Task: estimate the ML-r²SCAN result for the Mo₂N/ZnO(0001̄) interface.
Answer: specific interface energy γi 0.17 J m⁻²

Q: What does ML-r²SCAN give for the Zr₅Si₃/4H-SiC(0001̄) interface?
A: The specific interface energy γi is 1.82 J m⁻².

Task: estimate the ML-r²SCAN result for LaSi2 on BeTe(110).
Answer: specific interface energy γi -0.42 J m⁻²

Task: estimate the ML-r²SCAN result for the Zr₂Ga/AlSb(001) interface.
Answer: specific interface energy γi 0.30 J m⁻²